Estimates, from a fitted model

compound | ML-estimated θ_D [K]
C$_8$H$_8$Cu$_2$F$_6$O$_4$Nb = 267
LaP$_{0.92}$As$_{0.08}$Pt$_3$ = 218
P6$_3$/mcm Sr$_5$FeSn$_3$ = 202
SrPt$_2$Sb$_3$ = 197
Er$_2$Hf$_2$O$_7$ = 458
CeSn = 210
RbAg$_2$GeI$_5$ = 110
Sr$_2$CuTe$_{0.97}$W$_{0.03}$O$_6$ = 388
Sr$_8$Ti$_3$Ni$_3$Bi$_{15}$ = 162
Fe2.5872In0.0528GeTe2 = 223
AuV = 283
V$_6$PdSeO$_{16}$ = 407
HfW$_2$Se$_{0.32}$S$_{7.68}$ = 193
R32 In7S10 = 233
Ba$_2$H$_5$O$_6$ = 280
ordered Sn$_{0.5}$Si$_{0.5}$O$_2$ = 571
Zr2Ni0.87Fe0.13 = 226
CeFe2Sb2 = 247
Fe$_{0.1}$Pt$_{0.9}$ = 254
PTa$_2$ = 351
PrGe2Ir2 = 272
Gd2Ti2Cu2Rh3 = 246
SrPdAu$_2$ = 195
Bi$_3$IrSe = 143
LaAu$_{1.9}$Pt$_{0.1}$Ge$_2$ = 222
LiPd2B = 269
LaSe$_{0.23}$S$_{0.77}$ = 263
MnNi$_{0.98}$Cu$_{1.02}$Sb = 219
K0.95Cr0.0744Ni1.7856Se2 = 195
Lu$_{0.6}$Sc$_{0.4}$MnSi = 374
Mo5P1.13B1.87 = 496
Ge$_2$AuBr = 162